Compound & Space group & Theory & E$_{f}$ [eV/atom] \\
\hline
LiW$_{2}$Nb$_{4}$Ti & P4mm & ML-r2SCAN & 0.05 \\